According to ML-r²SCAN+rVV10, amorphous Zr24.6Y10.5O64.9 (remark: a learned potential made the glass) has a modulus of elasticity of 133 GPa.

At the ML-r²SCAN+rVV10 level, amorphous tungsten-boron-hydrogen (17 at.% W, 65 at.% B and 18 at.% H, mass density 1.875 g cm⁻³) (remark: a learned potential made the glass) shows a modulus of elasticity of 191 GPa.

According to ML-r²SCAN+rVV10, amorphous Ti37Si29Fe19W15 oxide (remark: a learned potential made the glass) has a modulus of elasticity of 67 GPa.

According to ML-r²SCAN+rVV10, amorphous Lu65C29Al6 oxynitride with 22% N (remark: a learned potential made the glass) has a modulus of elasticity of 109 GPa.